ML-r²SCAN predicts that LaRhIrP₂ in P4/nmm, no. 129 has a R at λ = 650 nm of 44.8 %. ML-r²SCAN predicts that PrPd4Ag in F-43m has a R at λ = 650 nm of 55.3 %. ML-r²SCAN predicts that CoRh₂ in Immm, no. 71 has a R at λ = 650 nm of 75.3 %. ML-r²SCAN predicts that La2Y4BeC5 in P3m1 has a R at λ = 650 nm of 37.4 %.